| Compound | Space group | Method | Effective hole mass parallel to the ab plane [m0] |
|---|---|---|---|
| Co3F28Fe2Ge3Y2 | R-3 | ML-r²SCAN+U | 48 |